Neural-network predictions.

We ran ML-r²SCAN on tetragonal K2YNb5O15 in P4/mbm and found that its predicted bandgap energy is 2.5 eV.